Sr3LaIr2O9 in R-3; ML-r2SCAN meta-GGA; Debye temperature 324 K
TiCrWRh in P4mm; ML-r2SCAN meta-GGA; √⟨v_F²⟩ 3.51 ×10⁵ m/s
MgCO2 in R-3m, No. 166; ML-r2SCAN meta-GGA; m*_DOS (electrons) 4.9 m0
Ge4SbSeS2 in P2/m; ML-r2SCAN+rVV10; bandgap calculated with spin–orbit coupling (SOC) 0.00 eV